Surrogate-model predictions for real and hypothetical materials (not simulated directly):

formula  method  remark  formation energy [eV/atom]
silicon boron tantalum oxide glass (B/(Si+B+Ta) = 0.43, Ta/(Si+B+Ta) = 0.11)  ML-r2SCAN+rVV10  a learned potential made the glass  -2.80
amorphous Te53Bi47 oxide  ML-r2SCAN+rVV10  a learned potential made the glass  -1.23
Nb–Ge–S glass (46 at.% Nb, 37 at.% Ge and 17 at.% S)  ML-r2SCAN+rVV10  a learned potential made the glass  -0.40
Al–As–Se glass (32 at.% Al, 10 at.% As and 58 at.% Se)  ML-r2SCAN+rVV10  a learned potential made the glass  -0.72
hafnium aluminum strontium oxide glass (Al/(Hf+Al+Sr) = 0.38, Sr/(Hf+Al+Sr) = 0.22)  ML-r2SCAN+rVV10  a learned potential made the glass  -3.48
tellurium silicon tungsten oxide glass (Si/(Te+Si+W) = 0.31, W/(Te+Si+W) = 0.16)  ML-r2SCAN+rVV10  a learned potential made the glass  -1.86
Ge–Sb–Te glass (7 at.% Ge, 42 at.% Sb and 51 at.% Te)  ML-r2SCAN+rVV10  a learned potential made the glass  0.03
hafnium zirconium lanthanum oxide glass (Zr/(Hf+Zr+La) = 0.09, La/(Hf+Zr+La) = 0.08)  ML-r2SCAN+rVV10  a learned potential made the glass  -3.75